cubic RuSi(110)/monoclinic Ga₂O₃(100) by ML-r2SCAN+rVV10 with HSE06 band edges -> valence offset (film less substrate) 3.6 eV